| Crystal | Theory | Density [g/cm³] |
|---|---|---|
| a-Sb₁₇Te₃₁Se₅₂ | an ML model of a learned potential | 5.21 |
| amorphous 28.2Y₂O₃·47.3SiO₂·13La₂O₃·11.5Sc₂O₃ | an ML model of a learned potential | 4.48 |
| a-Ga₄As₆₄Se₁₇S₁₅ | an ML model of a learned potential | 4.19 |
| amorphous Si67Ta18Ti15 oxynitride with 27% N | an ML model of a learned potential | 3.66 |
| amorphous Si90Ta10 oxynitride with 5% N | an ML model of a learned potential | 2.75 |
| amorphous Si88Sr12 oxynitride with 35% N | an ML model of a learned potential | 2.84 |
| amorphous 77.2SiO₂·17Al₂O₃·5.8TiO₂ | an ML model of a learned potential | 2.33 |
| amorphous 75.8SiO₂·24.2La₂O₃ | an ML model of a learned potential | 4.00 |
| amorphous As82Y18 oxynitride with 37% N | an ML model of a learned potential | 4.39 |
| amorphous Si57Y43 oxide | an ML model of a learned potential | 3.59 |
| amorphous Si85Al12La3 oxynitride with 28% N | an ML model of a learned potential | 2.71 |
| amorphous Si81Y19 oxynitride with 28% N | an ML model of a learned potential | 3.08 |
| a-As₄₀Sb₄Se₅₆ | an ML model of a learned potential | 4.34 |
| amorphous La49Si27Al24 oxide | an ML model of a learned potential | 4.66 |
| amorphous 98.5SiO₂·1.5Ta₂O₅ | an ML model of a learned potential | 2.34 |
| amorphous Al69Si31 oxynitride with 5% N | an ML model of a learned potential | 2.73 |
| amorphous S30Ga70 | an ML model of a learned potential | 4.20 |
| amorphous Se97Y3 oxide | an ML model of a learned potential | 3.74 |
| a-Ge₄₃Sb₁₂Se₃₅S₁₀ | an ML model of a learned potential | 4.65 |
| a-Ga₃₄Ge₁₈S₄₈ | an ML model of a learned potential | 3.63 |
| a-Si₉As₂₅Sb₄₅Se₂₁ | an ML model of a learned potential | 5.18 |
| amorphous Ge40Ga6Se31Te23 | an ML model of a learned potential | 4.96 |
| a-Ga₂₅Se₇₅ | an ML model of a learned potential | 4.41 |
| a-Ge₂₄Te₇₆ | an ML model of a learned potential | 5.34 |